formula	space group	system	theory	remark	result
Ca8MgAu2(010)	C2/m, #12	-	ML-r2SCAN	-	work function φ 2.8 eV
FeTi on amorphous HfO2	-	-	ML-r2SCAN	a learned potential made the glass	unrelaxed Wad 3.6 J m-2
glassy silicon tin zinc oxide (Si0.61Sn0.24Zn0.15O1.85)	-	-	ML-r²SCAN+rVV10	a learned potential made the glass	formation energy per atom -2.5 eV/atom
ordered Al0.5Ga1.5SeO2	Fddd, #70	-	ML-r2SCAN	without LO-TO splitting	highest-frequency Γ mode without LO–TO splitting 785 1/cm
junction between In0.25Al0.5Ga0.25As0.625Sb0.375 and GaAs1−xSbx (x = 0.25) grown on InP(001)	-	-	ML-HSE06 + SOC	this method failed a lab check	valence band offset ΔEv (positive if lower in GaAs0.75Sb0.25) -0.2 eV
Al3TiN4	Pm-3m	(111) surface	ML-r2SCAN	-	surface energy σ 2.0 J m-2
Mn2CrSe3(100)	Ibam, #72	-	ML-r2SCAN	-	ionization potential 5.4 eV
NiRuMg6	P4/mmm	-	ML-r2SCAN	-	shear modulus 39 GPa